Surrogate-model predictions

P6/mmm LaGa2(0001) on Pnma PtSi(101) was studied in estimated r²SCAN+rVV10, where its work of separation per unit area equals 3.03 J/m^2.
Within estimated r²SCAN+rVV10, Pm-3m TiRu(100) on P41212 Ti5Si4(001) is found to have a work of separation per unit area of 5.22 J/m^2.
NiAl(110) on PtCoO2(01−12) (delafossite structure) was studied in estimated r²SCAN+rVV10 (remark: this method has passed no lab check, and failed one on pairs that react), where its interface separation energy equals 2.55 J/m^2.
Within estimated r²SCAN+rVV10, a P6/mmm TiB<sub>2</sub>(0001)/Pm-3m NdZn(111) stack is found to have a work of separation per unit area of 4.45 J/m^2.
Ga(010) deposited on TiSi<sub>2</sub>(111) (C54 structure) was studied in estimated r²SCAN+rVV10 (remark: this method has passed no lab check, and failed one on pairs that react), where its interface separation energy equals 1.63 J/m^2.
Within estimated r²SCAN+rVV10, a R-3m Ti<sub>5</sub>Al<sub>2</sub>C<sub>3</sub>(0001)/P6<sub>4</sub>22 TaSi<sub>2</sub>(0001) stack is found to have a work of separation per unit area of 4.65 J/m^2.
a Fm-3m Th(100)/Pm-3m VIr<sub>3</sub>(100) stack was studied in estimated r²SCAN+rVV10, where its work of separation per unit area equals 4.48 J/m^2.
Within estimated r²SCAN+rVV10, a Fm-3m PbS(100)/Fm-3m SrF<sub>2</sub>(110) stack is found to have a work of separation per unit area of 0.39 J/m^2.
Within estimated r²SCAN+rVV10, a Fm-3m Ir<sub>2</sub>P(110)/Cmmm BiTi<sub>8</sub>O<sub>7</sub>(010) stack is found to have a work of separation per unit area of 2.82 J/m^2.
Within estimated r²SCAN+rVV10, a R-3 SbI<sub>3</sub>(0001)/P-3m1 CaCd<sub>2</sub>P<sub>2</sub>(0001) stack is found to have a work of separation per unit area of 0.44 J/m^2.
a Pnma TiSi(001)/P2/c InTaO<sub>4</sub>(11-1) stack was studied in estimated r²SCAN+rVV10 (remark: this method failed a lab check: work of separation), where its work of separation per unit area equals 1.89 J/m^2.
P-3m1 MgBr2(0001) on Pnma Ca3SiO(110) was studied in estimated r²SCAN+rVV10, where its work of separation per unit area equals 0.28 J/m^2.
Within estimated r²SCAN+rVV10, La(111) on YF3(111) (β-YF3 structure) (remark: this method failed a lab check: a work of adhesion's change between two substrates) is found to have an interface separation energy of 1.01 J/m^2.
a P4/nmm Ta<sub>2</sub>Se(001)/C2/c CaAl<sub>4</sub>O<sub>7</sub>(11-1) stack was studied in estimated r²SCAN+rVV10 (remark: this method failed a lab check: work of separation), where its work of separation per unit area equals 0.32 J/m^2.
Fm-3m Pt(100) on P63/m LaBr3(11-20) was studied in estimated r²SCAN+rVV10 (remark: this method failed a lab check: work of separation), where its work of separation per unit area equals 0.75 J/m^2.
a Pbam PbZrO<sub>3</sub>(100)/P4<sub>3</sub>2<sub>1</sub>2 Cu<sub>2</sub>S(101) stack was studied in estimated r²SCAN+rVV10, where its work of separation per unit area equals 0.97 J/m^2.